Surrogate-model predictions

{"compound": "TiAl (101) coating on MoB (110)", "method": "ML-r²SCAN+rVV10", "remark": "this method has passed no lab check, and failed one on pairs that react", "W_sep [J/m^2]": 3.7}
{"compound": "Al (100)/K2Te (111)", "method": "ML-r²SCAN+rVV10", "remark": "this method failed a lab check: work of separation", "W_sep [J/m^2]": 0.3}
{"compound": "CuAl2 (101)/LaCuO2 (01-12)", "method": "ML-r²SCAN+rVV10", "remark": "this method failed a lab check: work of separation", "W_sep [J/m^2]": 1.6}
{"compound": "ZrTe3 (001)/PdAs2 (100)", "method": "ML-r²SCAN+rVV10", "W_sep [J/m^2]": 0.6}